crystal & space group & case & functional & remark & result \\
\hline
copper aluminum disulfide & P-42m & - & ML-DFT-r2SCAN & - & electronic permittivity by r2SCAN 5.96 \\
amorphous lanthanum-germanium (75 at.% La and 25 at.% Ge) & - & - & ML-r2SCAN+rVV10 & a learned potential made the glass & Young's modulus 36.2 GPa \\
Co1 Er2 Si2 & No. 12 & - & ML-DFT-r2SCAN & - & bulk modulus 105 GPa \\
non-crystalline Al$_{0.46}$Si$_{0.32}$Sc$_{0.22}$O$_{x}$ & - & - & an ML model of a learned potential & - & density 2.84 g/cm³ \\
In4As2Se3 & P3m1 & Ni on Se's site & ML-DFT-HSE06 & further charges may be stable & transition level above valence band (0/-1) 0.57 eV \\
In$_{3}$Te$_{4}$Tl & I422 & - & ML-DFT-HSE06 & - & electronic permittivity 12.2 \\
P63/mmc Mg(10-10) on P63/mmc InGaO3(0001) & - & - & ML-r2SCAN+rVV10 & this method failed a lab check & work of separation 2.42 J/m² \\
SiO$_{2}$/HfO$_{2}$ (amorphous, oxide dipole layer with Ta/W = 75/25) & - & - & ML-DFT-r2SCAN & a learned potential made the glass; this method failed a lab check; the HfO2 is largely crystalline & threshold shift -0.226 V \\